InI(001)/RbAu(110) junction by ML-r2SCAN+rVV10 with HSE06 band edges → valence offset (film less substrate) -0.62 eV
Cu(111)–LiNbO₃(11−20) (lithium niobate type) interface by ML-r2SCAN+rVV10 (remark: this method failed a lab check) → work of separation 0.87 J/m²